amorphous Ga47In34Sn11Zn8 oxide was studied in ML-r²SCAN (remark: a learned potential made the glass), where its static dielectric constant equals 13.8.
amorphous boron niobium oxide (B0.61Nb0.39O1.89) was studied in ML-r2SCAN+rVV10 (remark: a learned potential made the glass), where its density equals 3.12 g/cm³.
Within ML-r²SCAN, CaMoIr4Si4 in P4/mmm, No. 123 is found to have a bulk modulus of 201 GPa.
Within ML-r2SCAN+rVV10, a (2 0 -1) slab of CoCrO2(OH)2 in C2/m, No. 12 is found to have an ionization energy of 3.82 eV.
LaTaO4 in Pbcn was studied in ML-r2SCAN and PBEsol+U, where its static dielectric constant equals 27.5.
the interface of LaGa0.75Sc0.25O3 with Sr0.5Ca0.5Sn0.25Ti0.75O3, coherently strained to (001)-oriented PrScO3 was studied in an ML model of a dielectric-dependent hybrid + spin-orbit coupling (remark: this method failed a lab check), where its electron barrier from the first layer into the second equals -2.47 eV.
Diffusion of interstitial oxygen in Bi3YO6 in R-3, No. 148 (ion charge: -2, path: the easiest) was studied in ML-HSE06 on a learned potential's paths, where its migration barrier equals 1.15 eV.
Cs3Ge2Bi9C24 in Cm, No. 8 was studied in ML-r²SCAN, where its mean linear thermal expansion at 300 K equals 9.8 ppm/K.